Machine-learning estimates, not calculations

According to surrogate r2SCAN+rVV10, the cubic CuI(100)/cubic InP(110) interface has a work of separation per unit area of 0.48 J m-2.
At the surrogate r2SCAN+rVV10 level, the AlB2-type YbSi2(11-20)/hexagonal Re(0001) interface shows a work of separation per unit area of 3.45 J m-2.
According to surrogate r2SCAN+rVV10, the bcc V(100)/cubic LaRu2(100) interface has a work of separation per unit area of 4.61 J m-2.
At the surrogate r2SCAN+rVV10 level, the hexagonal Pt2B(0001)/hexagonal WC(10-10) interface shows a work of separation per unit area of 3.6 J m-2.